Learned estimates of DFT results for possibly hypothetical materials:

formula  functional  remark  static dielectric constant
non-crystalline Sn22.4Al6.9Si5.2O65.5  ML-r2SCAN  a learned potential made the glass  11.9
amorphous Ga59Mg23Sn18 oxide  ML-r2SCAN  a learned potential made the glass  11.9